Surrogate-model predictions

According to ML-estimated r2SCAN+rVV10, the Nb3Au(111)/Li3As(0001) interface (remark: this method failed a lab check: work of separation) has a separation work of 2.04 J m-2.

According to ML-estimated r2SCAN+rVV10, the Cu3Al(001)/AlP(110) interface (remark: this method failed a lab check: work of separation) has a separation work of 1.56 J m-2.

At the ML-estimated r2SCAN+rVV10 level, Cmc21 Gd3GaO6(110) on Pnnm RuSb2(110) shows a separation work of 0.56 J m-2.

At the ML-estimated r2SCAN+rVV10 level, Ta2O5(110) (B-type pentoxide structure) with a Mo(110) overlayer (remark: this method failed a lab check: a work of adhesion's change between two substrates) shows an ideal work of separation (W_sep) of 1.68 J m-2.

At the ML-estimated r2SCAN+rVV10 level, the SmRh(111)/Ni3Ge(100) interface shows a separation work of 3.78 J m-2.

According to ML-estimated r2SCAN+rVV10, Fm-3m RbH(110) on Pm-3m ScF3(110) has a separation work of 1.36 J m-2.

At the ML-estimated r2SCAN+rVV10 level, Pb(111) on VC(001) (rock salt structure) (remark: this method has passed no lab check, and failed one on pairs that react) shows an ideal work of separation (W_sep) of 0.94 J m-2.

According to ML-estimated r2SCAN+rVV10, the Pt(111)/ZnAl2S4(100) interface (remark: this method failed a lab check: work of separation) has a separation work of 1.9 J m-2.

At the ML-estimated r2SCAN+rVV10 level, the SiC(110) [F-43m]/Sr3Ti2O7(001) interface shows a separation work of 1.48 J m-2.

At the ML-estimated r2SCAN+rVV10 level, the Ag2BaSnSe4(001)/BaSe3(001) interface shows a separation work of 0.65 J m-2.

According to ML-estimated r2SCAN+rVV10, WO2(111) (tugarinovite structure) with a Pt3Sn(111) overlayer (remark: this method has passed no lab check, and failed one on pairs that react) has an ideal work of separation (W_sep) of 1.83 J m-2.

According to ML-estimated r2SCAN+rVV10, the NbBO4(110)/SrTiO3(100) interface has a separation work of 1.31 J m-2.

At the ML-estimated r2SCAN+rVV10 level, the MoSi2(001)/NiSi(011) interface shows a separation work of 3.11 J m-2.

According to ML-estimated r2SCAN+rVV10, the Li2S(110)/BeO(10-10) interface has a separation work of 0.51 J m-2.

According to ML-estimated r2SCAN+rVV10, the CaAg(010)/NaRhO2(10-14) interface (remark: this method failed a lab check: work of separation) has a separation work of 1.8 J m-2.

At the ML-estimated r2SCAN+rVV10 level, Fm-3m Ir(100) on P63/mmc Os(0001) shows a separation work of 6.1 J m-2.